Q: What does ML-r2SCAN give for amorphous SiO$_{2}$/HfO$_{2}$ with a dipole layer of Na oxide (remark: a learned potential made the glass; this method failed a lab check; the HfO2 is largely crystalline)?
A: The change in threshold voltage is -1.63 V.

Q: What does ML-r2SCAN give for (Ta,Sn)O$_{x}$-inserted amorphous SiO$_{2}$/HfO$_{2}$ (inserted cations: 75% Ta, 25% Sn) (remark: a learned potential made the glass; this method failed a lab check; the HfO2 is largely crystalline)?
A: The change in threshold voltage is -0.22 V.

Q: What does ML-r2SCAN give for amorphous SiO2/HfO2 with an oxide layer of 75% Ac and 25% Sc (remark: a learned potential made the glass; this method failed a lab check; the HfO2 is largely crystalline)?
A: The change in threshold voltage is -0.52 V.

Q: What does ML-r2SCAN give for (P,Eu)O$_{x}$-inserted amorphous SiO$_{2}$/HfO$_{2}$ (inserted cations: 75% P, 25% Eu) (remark: a learned potential made the glass; this method failed a lab check; the HfO2 is largely crystalline)?
A: The change in threshold voltage is -0.47 V.

Task: estimate the ML-r2SCAN result for (W,Cs)O$_{x}$-inserted amorphous SiO$_{2}$/HfO$_{2}$ (inserted cations: 75% W, 25% Cs) (remark: a learned potential made the glass; this method failed a lab check; the HfO2 is largely crystalline).
Answer: change in threshold voltage -0.86 V

Q: What does ML-r2SCAN give for (Sc,Mo)O$_{x}$-inserted amorphous SiO$_{2}$/HfO$_{2}$ (inserted cations: 75% Sc, 25% Mo) (remark: a learned potential made the glass; this method failed a lab check; the HfO2 is largely crystalline)?
A: The change in threshold voltage is -0.15 V.

Task: estimate the ML-r2SCAN result for (P,W)O$_{x}$-inserted amorphous SiO$_{2}$/HfO$_{2}$ (inserted cations: 75% P, 25% W) (remark: a learned potential made the glass; this method failed a lab check; the HfO2 is largely crystalline).
Answer: change in threshold voltage -0.46 V

Task: estimate the ML-r2SCAN result for (La,P)O$_{x}$-inserted amorphous SiO$_{2}$/HfO$_{2}$ (inserted cations: 50% La, 50% P) (remark: a learned potential made the glass; this method failed a lab check; the HfO2 is largely crystalline).
Answer: change in threshold voltage -0.49 V

Q: What does ML-r2SCAN give for (B,V)O$_{x}$-inserted amorphous SiO$_{2}$/HfO$_{2}$ (inserted cations: 50% B, 50% V) (remark: a learned potential made the glass; this method failed a lab check; the HfO2 is largely crystalline)?
A: The change in threshold voltage is -0.19 V.

Q: What does ML-r2SCAN give for amorphous SiO2/HfO2 with an oxide layer of 75% Li and 25% Dy (remark: a learned potential made the glass; this method failed a lab check; the HfO2 is largely crystalline)?
A: The change in threshold voltage is -0.76 V.

Task: estimate the ML-r2SCAN result for the amorphous SiO$_{2}$/HfO$_{2}$ interface with 3.6×10¹⁴ gadolinium atoms per cm² added as an oxide layer (remark: a learned potential made the glass; this method failed a lab check; the HfO2 is largely crystalline).
Answer: change in threshold voltage -0.45 V

Q: What does ML-r2SCAN give for (Mo,B)O$_{x}$-inserted amorphous SiO$_{2}$/HfO$_{2}$ (inserted cations: 75% Mo, 25% B) (remark: a learned potential made the glass; this method failed a lab check; the HfO2 is largely crystalline)?
A: The change in threshold voltage is -0.23 V.

Task: estimate the ML-r2SCAN result for amorphous SiO2/HfO2 with an oxide layer of 50% P and 50% W (remark: a learned potential made the glass; this method failed a lab check; the HfO2 is largely crystalline).
Answer: change in threshold voltage -0.35 V

Task: estimate the ML-r2SCAN result for (Li,B)O$_{x}$-inserted amorphous SiO$_{2}$/HfO$_{2}$ (inserted cations: 75% Li, 25% B) (remark: a learned potential made the glass; this method failed a lab check; the HfO2 is largely crystalline).
Answer: change in threshold voltage -0.81 V

Task: estimate the ML-r2SCAN result for an amorphous SiO$_{2}$–HfO$_{2}$ dielectric stack whose La–Cs–O interlayer contains 3.6×10¹⁴ cations per square centimetre (50% La and 50% Cs) (remark: a learned potential made the glass; this method failed a lab check; the HfO2 is largely crystalline).
Answer: change in threshold voltage -1.34 V

Q: What does ML-r2SCAN give for (Gd,Li)O$_{x}$-inserted amorphous SiO$_{2}$/HfO$_{2}$ (inserted cations: 50% Gd, 50% Li) (remark: a learned potential made the glass; this method failed a lab check; the HfO2 is largely crystalline)?
A: The change in threshold voltage is -0.70 V.